These calculated values have been blurred a little, so none is exact

approximate HSE06 gives F on C's site next to a vacancy of C in 4H-SiC a Fermi-level-dependent binding energy at mid-gap of 1.21 eV.